Estimates from a network trained on simulations for possibly hypothetical materials:

K(110) bonded to rhombohedral trifluoride-type AlF3(01−12) | ML-r²SCAN+rVV10 with HSE06 band edges | electron barrier height 1.5 eV
Ni2HfO4 (Fd-3m) | ML-r²SCAN, quasi-harmonic to first order | average linear CTE at 300 K (r2SCAN) 5 ppm/K
MoMnBi2 (P4mm) | ML-DFT (r2SCAN) | intrinsic resistivity at 300 K 47 uOhm cm
Si0.25Ge0.75/Si0.03125Ge0.96875 on GaAs(110) | ML-HSE06 + SOC (remark: this method failed a lab check) | ΔE_v (Si0.25Ge0.75 relative to Si0.03125Ge0.96875) -0.2 eV